ML-r²SCAN+U shifted to the HSE06 gap gives Bi2YInO6 in P21/c a maximum theoretical PV efficiency for a 0.5-micrometer-thick absorber (direct absorption only) of 0.0 %.
ML-r²SCAN predicts that Fe2RhSi2 in P4/mbm has a theoretical density of 7.57 g/cm3.